# Machine-learning estimates for known or invented materials (not simulated directly)

1. R-3m LaCuO2(01-12) on Fd-3m Ge(100), fit 3: ML-r²SCAN+rVV10 with HSE06 band edges valence-band edge of LaCuO2 above that of Ge -2.36 eV
2. Cr5HgSe8 (space group F-43m): ML-r2SCAN meta-GGA (remark: without LO-TO splitting) ω_max(Γ) 273 1/cm